Surrogate-model predictions

compound	theory	remark	separation work [J m-2]
rhombohedral CuAlO<sub>2</sub> (01-12) grown on GaP (110)	ML-estimated r²SCAN+rVV10	-	0.43
Ti<sub>3</sub>SiC<sub>2</sub> (0001) grown on Os (0001)	ML-estimated r²SCAN+rVV10	-	5.55
AgInSe<sub>2</sub> (110) grown on Cu<sub>2</sub>CdSiTe<sub>4</sub> (110)	ML-estimated r²SCAN+rVV10	-	0.67
TbZn (100) grown on La<sub>2</sub>O<sub>2</sub>Te (102)	ML-estimated r²SCAN+rVV10	this method failed a lab check: work of separation	1.31
Hf<sub>5</sub>Te<sub>4</sub> (100) grown on Na<sub>2</sub>S (110)	ML-estimated r²SCAN+rVV10	this method failed a lab check: work of separation	0.31
YGa<sub>2</sub> (10-11) grown on IrSi (010)	ML-estimated r²SCAN+rVV10	-	2.84
MgV<sub>2</sub>O<sub>6</sub> (001) grown on Ca<sub>2</sub>SiO<sub>4</sub> (110)	ML-estimated r²SCAN+rVV10	-	1.06
TiH<sub>2</sub> (112) grown on NbC (100)	ML-estimated r²SCAN+rVV10	-	2.16
BiInO<sub>3</sub> (010) grown on Ba<sub>2</sub>NF (10-14)	ML-estimated r²SCAN+rVV10	-	1.04
TaB (111) grown on Sn (101)	ML-estimated r²SCAN+rVV10	-	2.37
MnO<sub>2</sub> (100) grown on DyNiSb (100)	ML-estimated r²SCAN+rVV10	-	2.56
P-62m Pt2Ge(10-10) on Fm-3m Pd(111)	ML-estimated r²SCAN+rVV10	-	3.47